Neural-network predictions:

## Ta2Pd5Ge2 (P4/mmm), (001) surface
ML-RPBE results
CO adsorption energy (RPBE): -0.49 eV

## CaMoO3(211) surface (Pm-3m)
ML-r2SCAN meta-GGA results
r2SCAN-calculated chlorine adsorption energy ΔE_Cl: -2.47 eV

## PtTi(110) surface (Pm-3m)
an ML model of the study of adsorption in HSE06+D4 (starting from r2SCAN's structures) results
ΔE_ads of N (HSE06-D4): -1.93 eV

## Ta2V3Ru(10-14) surface (R-3m)
ML-r2SCAN meta-GGA results
DFT-r2SCAN OOH adsorption energy: 1.30 eV

## EuReO4(010) surface (Cmcm)
ML-r2SCAN meta-GGA results
r2SCAN-calculated hydrogen adsorption energy ΔE_H: -0.34 eV

## KSbHSeCl(021) surface (P2)
an ML model of the study of adsorption in HSE06 (starting from r2SCAN's structures) results
adsorption energy E_ads of NH3 calculated with the HSE06 hybrid functional: -0.63 eV

## Cs3CdTe3(20-1) surface (C2/m)
an ML model of the study of adsorption in HSE06 (starting from r2SCAN+rVV10's structures) results
hybrid-DFT (HSE06) adsorption energy for *S: 0.22 eV

## Sc4GeN3(10-10) surface (P6_3/mmc)
an ML model of the study of adsorption in HSE06 (starting from r2SCAN's structures) results
adsorption energy E_ads of OH calculated with the HSE06 hybrid functional: -1.59 eV

## Ta3RhC(101) surface (Pmma)
ML-BEEF-vdW, on RPBE's structures results
adsorption energy ΔE_ads of CO calculated with the BEEF-vdW functional: -2.36 eV

## Hf3Ti3GaSb2(10-10) surface (P-62m)
ML-RPBE results
energy of hydrogen adsorption with the revised Perdew–Burke–Ernzerhof (RPBE) functional: -1.20 eV

## Zr5CSb3 (Pnma), (102) surface
ML-RPBE results
energy of hydrogen adsorption with the revised Perdew–Burke–Ernzerhof (RPBE) functional: -0.99 eV

## NbVMo14(010) surface (Cmmm)
ML-RPBE results
energy of oxygen adsorption with the revised Perdew–Burke–Ernzerhof (RPBE) functional: -1.65 eV

## V2NiPt3(113) surface (Pmm2)
ML-r2SCAN meta-GGA results
r2SCAN-calculated oxygen adsorption energy ΔE_O: -1.73 eV

## YRu2O5(100) surface (Pnma)
ML-RPBE results
energy of hydrogen adsorption with the revised Perdew–Burke–Ernzerhof (RPBE) functional: -0.71 eV

## SrAg2S2(01-14) surface (P-3m1)
ML-RPBE results
OH adsorption energy (RPBE): 1.06 eV

## Ti5Rh3 (Im-3m), (100) surface
ML-r2SCAN meta-GGA results
r2SCAN-calculated hydrogen adsorption energy ΔE_H: -1.02 eV

## Ni3Ag(111) surface (Pm-3m)
an ML model of the study of adsorption in HSE06 (starting from r2SCAN's structures) results
adsorption energy E_ads of CO calculated with the HSE06 hybrid functional: -1.92 eV

## FeCoPd(001) surface (P4mm)
ML-BEEF-vdW, on RPBE's structures results
adsorption energy ΔE_ads of OOH calculated with the BEEF-vdW functional: 3.70 eV

## TiZnAg2(112) surface (I4/mmm)
ML-r2SCAN meta-GGA results
r2SCAN-calculated hydrogen adsorption energy ΔE_H: -0.53 eV

## ZrTiN2(112) surface (P-4m2)
an ML model of the study of adsorption in HSE06+D4 (starting from r2SCAN's structures) results
ΔE_ads of Cl (HSE06-D4): -2.57 eV

## Ba3BN3(110) surface (P4/mmm)
an ML model of the study of adsorption in HSE06+D4 (starting from r2SCAN+rVV10's structures) results
ΔE_ads of O (HSE06-D4): 0.03 eV

## Y5Se3(10-10) surface (P6_3/mcm)
an ML model of the study of adsorption in HSE06 (starting from r2SCAN+rVV10's structures) results
hybrid-DFT (HSE06) adsorption energy for *S: -3.80 eV

## MgBeSeS(11-20) surface (P3m1)
an ML model of the study of adsorption in HSE06+D4 (starting from r2SCAN's structures) results
OH adsorption energy (HSE06+D4): 0.71 eV

## Fe2Co2Ge(11-20) surface (R3m)
ML-r2SCAN meta-GGA results
r2SCAN-calculated hydrogen adsorption energy ΔE_H: -0.76 eV